Values estimated by a neural network for possibly hypothetical materials (not simulated directly):

We ran ML-r²SCAN with HSE06 band edges on the point defect Ce_Mg in SrLaMgTaO6 (Pc, monoclinic) (in the growth limit that most favours this defect) (remark: further charges may be stable) and found that its formation energy with Fermi level in mid gap is -0.66 eV.
We ran ML-r²SCAN with HSE06 band edges on the point defect v_Te in Te3WN4 (Pmn21, orthorhombic) (in the growth limit that most favours this defect) (remark: further charges may be stable) and found that its formation energy with Fermi level in mid gap is 1.27 eV.
When the point defect Li_Ge in GeSe (Pnma, orthorhombic) (in the growth limit that most favours this defect) is calculated with ML-r²SCAN+rVV10 with HSE06 band edges (remark: further charges may be stable), the formation energy with Fermi level in mid gap is 0.20 eV.
We ran an ML model of the study of a defect (r²SCAN, against HSE06's band edges) on the point defect Ni_i in orthorhombic Sc2Mo3O12 (remark: further charges may be stable) and found that its defect's formation energy in mid-gap, under the growth that favours it is 0.10 eV.
We ran ML-r²SCAN with HSE06 band edges on the point defect Al_Zn in NiZn7O8 (P21, monoclinic) (in the growth limit that most favours this defect) (remark: further charges may be stable) and found that its formation energy with Fermi level in mid gap is -0.71 eV.
We ran ML-r²SCAN with HSE06 band edges on the point defect Y_Ag in Y3Ag3TeS8 (R-3m, rhombohedral) (in the growth limit that most favours this defect) (remark: further charges may be stable) and found that its formation energy with Fermi level in mid gap is 1.17 eV.
When the point defect Nb_W in NaW2O5(AsO4) (P212121, orthorhombic) (in the growth limit that most favours this defect) is calculated with ML-r²SCAN with HSE06 band edges (remark: further charges may be stable), the formation energy with Fermi level in mid gap is 1.53 eV.
We ran ML-r²SCAN+rVV10 with HSE06 band edges on Ce on Na's site in Rb2Na10ScBe3As7 (P21212) (in the growth that favours it most) (remark: further charges may be stable) and found that its formation energy with Fermi level in mid gap is 1.35 eV.
We ran an ML model of the study of a defect (r²SCAN, against HSE06's band edges) on the point defect Au_i in SnTi2O6 (C2/c, monoclinic) (remark: further charges may be stable) and found that its defect's formation energy in mid-gap, under the growth that favours it is 3.31 eV.
We ran ML-r²SCAN+rVV10 with HSE06 band edges on O on Te's site in Cu3VTe4 (P-43m) (in the growth that favours it most) (remark: further charges may be stable) and found that its formation energy with Fermi level in mid gap is 2.06 eV.
We ran ML-r²SCAN with HSE06 band edges on the point defect N_As in KCu4AsS4 (P21, monoclinic) (in the growth limit that most favours this defect) (remark: further charges may be stable) and found that its formation energy with Fermi level in mid gap is 2.73 eV.
When the point defect Te_Si in La4Si2O7Te3 (I41/amd, tetragonal) (in the growth limit that most favours this defect) is calculated with ML-r²SCAN with HSE06 band edges (remark: further charges may be stable), the formation energy with Fermi level in mid gap is 4.13 eV.